Machine-learned estimates follow: all values approximate what the named method would give, and none is a calculation or measurement. Some random noise has been added.

Turning to Pt(001)/orthorhombic perovskite-type NaTaO3(120) with 7.5e14 Si atoms per square centimetre between film and substrate (remark: this method failed a lab check: a work of adhesion's change between two substrates), the estimated r2SCAN+rVV10 separation energy per unit area (after relaxation, impurity kept on the side that minimizes the energy) amounts to about 1.6 J/m2.
For the work of separation (relaxed, with the impurity staying on whichever surface gives the lower energy) of Re(0001) on wurtzite-type ZnO(10-10) with 9.9 atoms of Cl per square nanometre where the two meet (remark: not checked against measurements), estimated r2SCAN yields 0.2 J/m².
For the relaxed adhesion energy (work per area to split the interface, minimized over which surface keeps the impurity) for In(101)/SrO(001) (rock salt structure) with 11.8 Ti atoms per square nanometre between film and substrate (remark: not checked against measurements), the estimated r2SCAN value is about 1.39 J/m2.
The estimated r2SCAN prediction for the relaxed work of separation (cost per unit area of detaching the film, with the impurity on the more favourable face) of the CuAu(101)/Hf-ended HfB2(0001) (aluminium diboride structure) interface with a sheet density of 1.2e15 N atoms per cm² (remark: not checked against measurements) is about 1.05 J/m2.
Based on estimated r2SCAN+rVV10, the relaxed work of separation for the Zn(0001)/Al2O3(0001) (corundum structure) junction incorporating 12.8 atoms of O per square nanometre (remark: this method failed a lab check: a work of adhesion's change between two substrates) is estimated at 1.1 J/m².
Evaluating the relaxed work of adhesion for a film of Co(0001) on Sr-ended SrHfO3(101) (orthorhombic perovskite structure) with Ti at 0.57 monolayer coverage at the interface (remark: this method failed a lab check: a work of adhesion's change between two substrates) with estimated r2SCAN+rVV10 gives 1.4 J/m2.
[estimated r2SCAN+rVV10] The separation energy per unit area (after relaxation, impurity kept on the side that minimizes the energy) for a film of Bi(0001) on La2O3(0001) (A-type sesquioxide structure) with H at 1.71 monolayer coverage at the interface (remark: this method failed a lab check: a work of adhesion's change between two substrates) is 0.4 J/m².
Applied to Ir(111) on MoB2(10-14) (rhombohedral MoB2 structure) with H at 0.50 monolayer coverage between them (remark: not checked against measurements), estimated r2SCAN gives the relaxed work of separation (impurity left on the energetically preferred surface) as about 2.0 J/m2.
